Estimates, from a fitted model

NbAlSb$_{2}$ has an ML-estimated lattice thermal conductivity of 14.5 W/m·K.
fwiw the ML-estimated lattice component of the thermal conductivity of RuSO is 17 W m⁻¹ K⁻¹